Surrogate-model predictions

We ran ML-estimated HSE06 hybrid DFT on the (O_Si–Ga_Si) defect complex in 4H-silicon carbide in #186 and found that its pairing energy ((Ga_Si-O_Si)[+] from Ga_Si[−] + O_Si[2+], > 0 is attractive) is 1.18 eV.
We ran ML-predicted HSE06 hybrid DFT on the (Nᵢ–Nb_Al) defect complex in theta-aluminum oxide (remark: shallow levels aren't counted) and found that its acceptor level (0/−) above Ev is 5.12 eV.